Approximate values: calculated results with some random noise added.

With the approximate HSE functional, the Eb for neutral pair from neutral constituents (energy released on pairing) for the Sr–F complex (Sr_Zr–F_i) in monoclinic zirconium oxide (#14) (remark: Sr_Zr–F_i(0) can rearrange into a lower defect; the host may rearrange around Sr_Zr–F_i(0); Sr_Zr–F_i can rearrange into a lower defect; the host may rearrange around Sr_Zr(0); the host may rearrange around F_i(0); F_i can rearrange into a lower defect) works out to 1.7 eV.
In this work, the (+/-) charge transition level below the CBM for the Ga–vacancy complex (GaSn–VO) in tetragonal stannous oxide at the approximate HSE level is about -0.1 eV.
For the FeB4/AlGaN2(000-1) metal-semiconductor junction (remark: this method failed its lab check), the Ec − EF at the interface at the approximate r2SCAN with HSE06 band edges level of theory is 2.1 eV.
With approximate r²SCAN, the interfacial segregation energy (Si bulk reference) for an interfacial N_Ge or N_Si defect in the Ge/Si(111) heterostructure (sheet concentration of 1.95×10¹⁴ atoms/cm²) (remark: another sort of site lies lower) is -0.14 eV.
For Sn_Ge or Sn_Si at the Si0.5Ge0.5/Ge(001) heterointerface (sheet concentration of 1.55×10¹⁴ atoms/cm²) (remark: the alloy is an ordered stand-in), the dopant energy at the interface relative to that in bulk Si0.5Ge0.5 expected from approximate r²SCAN is about 0.0 eV.
Property: CBO (PtSSe − WSi2N4); system: 1L-PtSSe/1L-WSi2N4; approximate r2SCAN+rVV10 with HSE06 band edges value: about -1.16 eV.
Note that the approximate HSE Eb for V_F^{•} + H_i′ → (V_F–H_i)^{×} (energy released on pairing) for the vacancy–H complex (V_F–H_i) in calcium fluoride (#225) (remark: the atom fills the vacancy) is about 2.14 eV.
In approximate HSE06 (Ansatz, unrelaxed), the bulk-to-site segregation energy associated with the selenium impurity occupying silicon site 1 in plane 1, surrounded by 4 Si, at an amorphous Ni0.50Si0.50 contact on silicon (sample 3) is about -1.62 eV.
Using approximate r²SCAN, we find that the partition energy ΔE (in Ge − in Si0.25Ge0.75) for the Ge/Si0.25Ge0.75(001) heterojunction with an interfacial Ge or Si atom replaced by Zn (sheet concentration of 1.59×10¹⁴ atoms/cm²) (remark: the alloy is an ordered stand-in) is about -0.2 eV.
The table lists the approximate HSE Eb for neutral pair from neutral constituents (energy released on pairing) for the B–Be complex (BC–BeC) in cubic diamond (carbon) as 2.28 eV.
Note on Ge in place of Al or In at the interface of In0.5Al0.5As on InP(001) (1.43×10¹⁴ per cm²): E(In site, 7th InP atomic layer) − E(main interface site) with approximate r²SCAN is about 0.1 eV.
